Estimates from a network trained on simulations for real and hypothetical materials (not calculations).

Formula & Space group & Theory & Clamped-ion dielectric permittivity ε(∞) \\
\hline
BaMn$_{2}$O$_{8}$ & Fddd & ML-hybrid DFT (HSE06) & 4.5 \\
calcium manganese gallium oxide CaMnGaO$_{4}$ & Pmc2$_{1}$ & ML-DFT (r2SCAN) & 4.7 \\